Crystal & Space group & System & Theory & Impurity solution energy relative to its pure element [eV] \\
\hline
Zr & P6₃/mmc, #194 & dilute limit of Zn doping & ML-DFT (r2SCAN) & -0.14 \\
Cu & Im3̄m, #229 & dilute limit of Au doping & ML-DFT (r2SCAN) & 0.13 \\
face-centered cubic Rh & - & dilute limit of Y doping & ML-DFT (r2SCAN) & -1.12 \\
Mn & I4̄3m, #217 & dilute limit of In doping & ML-DFT (r2SCAN) & -0.15 \\
Pt & Fm3̄m, #225 & dilute limit of Au doping & ML-DFT (r2SCAN) & 0.22 \\
A15 W & - & dilute limit of Ta doping & ML-DFT (r2SCAN) & -0.14 \\
Au & Fm3̄m, #225 & dilute limit of Ru doping & ML-DFT (r2SCAN) & 1.41 \\
Al & P6₃/mmc, #194 & dilute limit of Ga doping & ML-DFT (r2SCAN) & 0.36 \\
fcc Zn & - & dilute limit of Mo doping & ML-DFT (r2SCAN) & 1.16 \\
Tc & P6₃/mmc, #194 & dilute limit of Y doping & ML-DFT (r2SCAN) & 1.77 \\
Ge & I41/amd & dilute Mg solute & ML-DFT (r2SCAN) & 0.29 \\
Hf & P6₃/mmc, #194 & dilute limit of Ag doping & ML-DFT (r2SCAN) & 0.45 \\